Machine-learning estimates, not calculations

P213 RhSi(110) on Cmc21 Sr2Nb2O7(010) by ML-r²SCAN+rVV10 (remark: this method failed a lab check: work of separation) → ideal work of separation (W_sep) 0.71 J/m²
P4/nmm TaMoN(001) on I41/a BaWO4(001) by ML-r²SCAN+rVV10 (remark: this method failed a lab check: work of separation) → ideal work of separation (W_sep) 1.05 J/m²
P4/mmm CuAu(110) on Pm-3m LaPd3(111) by ML-r²SCAN+rVV10 → ideal work of separation (W_sep) 2.68 J/m²
Fm-3m ThN(100) on P4/mmm BaNb4O6(100) by ML-r²SCAN+rVV10 → ideal work of separation (W_sep) 2.41 J/m²